A fitted model's guesses for real and hypothetical materials

compound; theory; remark; threshold shift [V]
amorphous SiO2/HfO2 with an oxide layer of 50% Ce and 50% Ga; ML-DFT (r2SCAN); "a learned potential made the glass; this method failed a lab check; the HfO2 is largely crystalline"; -0.279
amorphous SiO2/HfO2 with an oxide layer of 50% Cs and 50% Th; ML-DFT (r2SCAN); "a learned potential made the glass; this method failed a lab check; the HfO2 is largely crystalline"; -1.159
amorphous SiO2/HfO2 with a mixed-oxide dipole layer (75% Sn, 25% Rb); ML-DFT (r2SCAN); "a learned potential made the glass; this method failed a lab check; the HfO2 is largely crystalline"; -0.588
amorphous SiO2/HfO2 with a mixed-oxide dipole layer (50% Al, 50% V); ML-DFT (r2SCAN); "a learned potential made the glass; this method failed a lab check; the HfO2 is largely crystalline"; 0.029